Estimates, from a fitted model

For each compound: ML-estimated fundamental gap [eV]; ML-estimated high-frequency dielectric constant; ML-estimated volume per atom [Å³]
Ba<sub>0.99</sub>Tb<sub>6</sub>Cd<sub>0.01</sub>Si<sub>2</sub>Se<sub>14</sub> = 2.02 7.0 25
GaCrRb<sub>2</sub>I<sub>6</sub> = 1.33 4.53 40
Bi<sub>2</sub>AlO<sub>4</sub>F = 3.32 4.50 13.7
BiAgSeI2 = 1.07 10.0 32
SiSb<sub>0.8</sub>Bi<sub>0.2</sub>Te<sub>3</sub> = 0.47 17.9 32
BrNd<sub>2</sub>CuS<sub>4</sub> = 1.74 6.8 22
EuSc0.9Al0.1CuS3 = 1.67 7.5 19.8
Cu<sub>3</sub>Sn<sub>2</sub>Cr<sub>2</sub>Ba<sub>2</sub>Se<sub>10</sub> = 1.06 8.4 25
Y4N2O0.6S2.4 = 2.43 5.6 19.4
Mg3Co(WO3)4 = 1.21 5.3 10.7
Zn<sub>2</sub>Tl<sub>3</sub>Tb<sub>3</sub>Se<sub>7</sub>S = 1.77 7.2 27
NaInS<sub>1.8</sub>Se<sub>0.2</sub> = 2.83 5.4 21
Ga7P5Sb2 = 1.73 10.4 22
FeSbSe = 0.26 22.6 18.1
KTb<sub>9</sub>Zn<sub>4</sub>S<sub>18</sub> = 2.61 5.7 23
Bi<sub>0.77</sub>Sr<sub>0.23</sub>ScO<sub>2.925</sub> = 3.20 5.2 13.4